These calculated values have been blurred a little, so none is exact.

In approximate r2SCAN meta-GGA, the maximum E_saddle among steps that move the dopant associated with V_Si-mediated Al_Si diffusion in 4H-silicon carbide (P6_3mc, 1- charge state, unpaired electrons: 2) is 4.22 eV.
The table lists the approximate HSE06 hybrid DFT maximum E_saddle among steps that move the dopant for V_Cd-mediated Ca_Cd diffusion in zinc blende cadmium telluride (F-43m, 2- charge state) as about 1.2 eV.
We report the approximate r2SCAN meta-GGA maximum E_saddle among steps that move the dopant for V_Ru-mediated Al_Ru diffusion in hcp ruthenium (P6_3/mmc) as about 1.13 eV.
Using approximate r2SCAN meta-GGA, we find that the maximum E_saddle among steps that move the dopant for V_P-mediated As_P diffusion in zinc blende indium phosphide (F-43m, 1+ charge state) is about 2.1 eV.
